V4NiTa in I422, No. 97 by ML-r2SCAN => reflectance at 633 nm 61 %
Na2RuF6 in P-3m1, No. 164 by ML-HSE06 => estimated E_g^dir 2.6 eV